Rough figures, taken from calculations and perturbed at random

Calculations on a defect pair of the O self-interstitial and Si on the Hf site (Oᵢ–Si_Hf) in monoclinic HfO₂ with approximate HSE06 yield a transition level ε(2+/+) measured from the VBM of 0.73 eV. Calculations on a defect pair of W on the Hf site and Al on the Zr site (W_Hf–Al_Zr) in ordered Hf₀.₅Zr₀.₅O₂ [No. 7] (ordered arrangement of the alloy atoms) with approximate HSE06 yield a transition level ε(2−/3−) measured from the VBM of 4.96 eV. Calculations on a defect pair of C on the N site and Be on the B site (C_N–Be_B) in hexagonal BN with approximate HSE06 yield a transition level ε(0/−) measured from the VBM of 1.53 eV. Calculations on a defect pair of the Si vacancy and As on the Si site (V_Si–As_Si) in 4H-SiC with approximate HSE06 (remark: As_Si–v_Si(0) can rearrange into a lower defect; As_Si–v_Si can rearrange into a lower defect) yield a transition level ε(0/−) measured from the VBM of 2.07 eV. Calculations on a defect pair of the O vacancy and P on the Si site (V_O–P_Si) in hafnon (HfSiO₄) with approximate HSE06 yield a transition level ε(3+/+) measured from the VBM of 2.22 eV. Calculations on a defect pair of the As vacancy and Cu on the Ga site (V_As–Cu_Ga) in GaAs with approximate HSE06 (remark: the host may rearrange around Cu_Ga–v_As(-3)) yield a transition level ε(−/3−) measured from the VBM of 1.11 eV. Calculations on Zn on Si's site next to interstitial Na in diamond cubic Si [Fd-3m] with approximate HSE06 yield a transition level ε(0/−) measured from the VBM of 0.01 eV. With approximate HSE06, we obtain for a defect pair of In on the Ga site and C on the Ga site (In_Ga–C_Ga) in GaN a transition level ε(2+/+) measured from the VBM of 0.57 eV.